Machine-learning estimates, not calculations

With surrogate r2SCAN, we obtain for Ni migration by the interstitial mechanism in ZnSe (F-43m) (zinc-blende, charge +2) a migration barrier of 0.53 eV.

With ML-estimated HSE06, we obtain for As on In's site next to O on In's site in bixbyite In2O3 (Ia-3) (remark: shallow levels aren't counted) a (+2/+3) triple donor level below the conduction band of 1.02 eV.

Calculations on B on In's site next to Zr on Ga's site in InGaZnO4 (P2/m) (an ordered alloy) with ML-estimated HSE06 yield an association energy (neutral defects, energy cost of separating the pair) of 0.32 eV.

Calculations on a C–Cl defect pair (C_P–Clᵢ) in GaP with surrogate HSE06 (remark: shallow levels aren't counted) yield a (-2/-1) double acceptor level above the valence band of 1.74 eV.